Machine-learning estimates, not calculations

| Formula | Symmetry | Case | Theory | Remark | Result |
|---|---|---|---|---|---|
| wurtzite GaN | - | Co interstitial and interstitial Ga on neighbouring sites | ML-predicted HSE06 | shallow levels aren't counted | energy of the +2/+1 transition above the valence band top 2.85 eV |
| theta-Al2O3 | - | Lu on Al's site next to Si on Al's site | ML-estimated HSE06 | - | pair binding energy at total charge +1 0.11 eV |
| HfSiO4 | I41/amd | Fe interstitial in charge state +2, zircon-type | ML-predicted HSE06 | - | energy barrier for diffusion (excluding formation) 0.57 eV |
| wurtzite ZnO | - | As on Zn's site next to interstitial Zn | ML-predicted HSE06 | - | binding energy (positive if they attract) (As_Zn(+1) + Zn_i(+2) → As_Zn–Zn_i(+3)) -0.67 eV |